* Ag₂Ga₂SeS₃ in #5, substitutional P impurity at the S site (P_S): ML-r²SCAN, against HSE06's band edges depth of the defect's deepest level from the nearer band edge 0.81 eV
* SrCaNiF₆ in #4: ML-r²SCAN+U d ln μ/d ln V of the magnetic moment μ -0.03
* VRh₂Ag in #123: ML-r2SCAN solar-weighted absorptance of an optically thick sample 31.8 %
* Sc₆PtSb₂ in #189: ML-r2SCAN lowest free-carrier plasma energy 1.45 eV
* TlAl(LuSe₃)₂ in #148: ML-r²SCAN shifted to the HSE06 gap optical absorption coefficient for vertical transitions at a wavelength of 589 nm 11.7 per μm
* La₂Ga₄B₄O₁₅ in #146: ML-r2SCAN C12 141 GPa
* Be2MgWS6 in Pc: ML-r²SCAN+rVV10 estimated Eg^dir 1.42 eV
* TaRu on a CdZnTe₂ (110) substrate: ML-r²SCAN with HSE06 band edges (remark: this method failed a lab check) p-type barrier height 1.04 eV